Machine-learning estimates, not calculations

* 4H-SiC (P63mc), tellurium atom occupying a silicon site next to a vacant silicon site: ML-HSE06 binding energy (positive if they attract) (between neutral defects) 3.52 eV